Estimated by a model fitted to DFT

Formula & Method & Work of separation [J/m²] \\
\hline
cubic LaSn$_3$ (110)/MgCu2-type ZrW$_2$ (110) junction & ML-predicted r2SCAN+rVV10 & 3.31 \\